Calculated results with some random noise added

## TiSi2, Ta_Ti–V_Ti complex, C54
approximate r2SCAN results
energy barrier for diffusion (excluding formation) (in all three dimensions): 4.57 eV

## rock-salt MgO, Ar_int(0)
approximate r2SCAN results
migration barrier (in all three dimensions): 0.22 eV

## Al2O3, 0 state of Ar atom at an interstitial site, θ-phase
approximate r2SCAN results
migration enthalpy (along [0 1 0]): 0.32 eV

## 4H-SiC, Te substituting Si and migrating via a Si vacancy, q = +1, unpaired electrons: 1
approximate r2SCAN results
kinetic barrier to long-range diffusion (within the (0 0 1) plane): 5.65 eV